A fitted model's guesses for real and hypothetical materials

Calculations on Pnma Pt2Ge3(100) on Pnma LaGaO3(001), fit 2 with ML-r2SCAN+rVV10 (remark: this method failed a lab check) yield an ideal work of separation of 1.39 J m-2.

With ML-HSE06, we obtain for Ti2Mn9SnO24 (P2/m) an estimated energy gap of 2.45 eV.

Calculations on sodium gallate (P41212) with ML-HSE06 yield a ΔEf of -1.92 eV atom⁻¹.

With ML-r2SCAN+rVV10 with HSE06 band edges, we obtain for a CuPd(110) coating on Mg2SiO4(100) a Schottky barrier Φn of 3.84 eV.